Estimates for ideal, clean interfaces

| Formula | Theory | Interfacial work of separation [J m⁻²] |
|---|---|---|
| P6_3/mmc Ru(0001)/P6_3/mcm Ta5N6(0001) | surrogate r2SCAN+rVV10 | 3.1 |
| Fm-3m Yb(100) on Pnma NiSi(111) | surrogate r2SCAN+rVV10 | 2.9 |